Read every value below as a machine-learned estimate of what the stated method would give, not as a calculation or measurement. Some random noise has been added.

System: Zn at a site normally held by Ge and the H interstitial on neighbouring sites in SiGe; functional: ML-predicted HSE06; binding energy (neutral pair relative to its separate neutral parts, positive if bound): 2.3 eV.
In this work, the association energy (energy released on pairing, with all species neutral) for one As atom in place of a host Ge atom as a nearest neighbour of the Hf_i defect in SiGe (F-43m) at the ML-predicted HSE06 level is about 0.77 eV.
ML-predicted HSE06 predicts the pairing energy (isolated neutral defects minus neutral pair, positive if bound) for Ge containing a single Li interstitial and the B_Ge substitutional defect as nearest neighbours to be about 0.8 eV.
What does ML-predicted HSE06 give for the interstitial trapping energy (energy before capture minus energy after, neutral charge states throughout) of interstitial Pt held at the Zn2V complex in Ge (Fd-3m)? 3.2 eV.
The ML-predicted HSE06 defect-pair binding energy (all species neutral, positive for attraction) for Au occupying one Ge site as a nearest neighbour of Se occupying one Ge site in SiGe, ordered as zinc blende (the real alloy is random) is about 1.05 eV.
Result for the 1NN complex of Bi at a site normally held by Si with a single Hf interstitial in SiGe, ordered as zinc blende (the real alloy is random) (remark: all defects neutral), ML-predicted HSE06 level, defect-defect binding energy: 0.5 eV.
Using ML-predicted HSE06, we find that the pair binding energy for a complex of a single Na atom replacing Ge and one W atom in place of a host Ge atom at nearest-neighbour separation in SiGe, ordered as zinc blende (the real alloy is random) (remark: all defects neutral) is 0.89 eV.
